These calculated values have been blurred a little, so none is exact

With approximate HSE06, we obtain for C on O's site next to Ge on Al's site in alpha-Al2O3 a fixed-charge binding energy for C_O(0) + Ge_Al(+1) → C_O–Ge_Al(+1) of 0.84 eV.
Calculations on the Sc_Hf-V_O pair in monoclinic HfO2 with approximate HSE06 yield a binding energy of the +1 complex of 0.82 eV.
With approximate HSE06, we obtain for Al on Hf's site next to Al on Zr's site in HfZrO4 (Pc) (an ordered alloy) (remark: the host may rearrange around Al_Hf–Al_Zr(0)) a E_B (neutral) of 1.02 eV.
Calculations on a complex of Ge on the Si sublattice and substitutional B on the Si site at nearest-neighbour separation in 4H-SiC with approximate HSE06 yield a complex binding energy, B_Si(0) + Ge_Si(0) → B_Si–Ge_Si(0) of 0.12 eV.
With approximate HSE06, we obtain for a nearest-neighbor pair of a F interstitial and C substituting for Si in α-quartz SiO2 (remark: C_Si–F_i(0) can rearrange into a lower defect; C_Si–F_i can rearrange into a lower defect; F_i can rearrange into a lower defect) a charge-conserving binding energy for C_Si(0) + F_i(0) → C_Si–F_i(0) of 1.01 eV.
With approximate HSE06, we obtain for Be on In's site next to a vacancy of P in ZB InP a binding energy (positive if they attract) (between neutral defects) of 1.92 eV.